Predictions of a model fitted to DFT for known or invented materials (not simulated directly)

Within ML-r2SCAN, monoclinic Pd₂Au₅ in #15 is found to have a density of 17.1 g/cm³.
Within ML-r2SCAN+rVV10, tetragonal CaGe₂As₂ in #105 is found to have an estimated least direct gap slope with log volume of 1.79 eV.